{"formula": "monoclinic Hf2ZrAs3", "sg": "No. 12", "xc": "ML-r2SCAN", "energy of the lowest plasmon mode [eV]": 19.1}
{"formula": "tetragonal Sn2Ni27Zn3Ge4", "sg": "No. 75", "xc": "ML-r2SCAN", "energy of the lowest plasmon mode [eV]": 16.6}
{"formula": "tetragonal Sn2RhNiCa2", "sg": "No. 115", "xc": "ML-r2SCAN", "energy of the lowest plasmon mode [eV]": 12.8}
{"formula": "monoclinic AgNi9Ge2", "sg": "No. 11", "xc": "ML-r2SCAN", "energy of the lowest plasmon mode [eV]": 16.1}
{"formula": "monoclinic Cu4Rh3Ba2", "sg": "No. 12", "xc": "ML-r2SCAN", "energy of the lowest plasmon mode [eV]": 8.8}
{"formula": "hexagonal CoHf3Tl3Te2", "sg": "No. 189", "xc": "ML-r2SCAN", "energy of the lowest plasmon mode [eV]": 14.6}
{"formula": "Ta2Pt2Ti3", "sg": "C2/m", "xc": "ML-r2SCAN", "energy of the lowest plasmon mode [eV]": 15.2}
{"formula": "orthorhombic In2TeF", "sg": "No. 74", "xc": "ML-r2SCAN", "energy of the lowest plasmon mode [eV]": 8.5}
{"formula": "Rb3YU2S6", "sg": "P4", "xc": "ML-r²SCAN+rVV10", "energy of the lowest plasmon mode [eV]": 11.2}
{"formula": "tetragonal GaMoLaSb2", "sg": "No. 119", "xc": "ML-r2SCAN", "energy of the lowest plasmon mode [eV]": 14.7}
{"formula": "BaSbAs", "sg": "Amm2", "xc": "ML-r²SCAN+rVV10", "energy of the lowest plasmon mode [eV]": 11.7}
{"formula": "cubic Al5S8", "sg": "No. 216", "xc": "ML-r2SCAN", "energy of the lowest plasmon mode [eV]": 7.3}
{"formula": "rhombohedral PtPd6Sr3B2", "sg": "No. 166", "xc": "ML-r2SCAN", "energy of the lowest plasmon mode [eV]": 9.9}
{"formula": "tetragonal PdYCa2Sr", "sg": "No. 123", "xc": "ML-r2SCAN", "energy of the lowest plasmon mode [eV]": 7.7}
{"formula": "MnAg2Au", "sg": "I4/mmm", "xc": "ML-r2SCAN", "energy of the lowest plasmon mode [eV]": 10.3}
{"formula": "hexagonal hafnium digermanide", "sg": "No. 180", "xc": "ML-r2SCAN", "energy of the lowest plasmon mode [eV]": 18.2}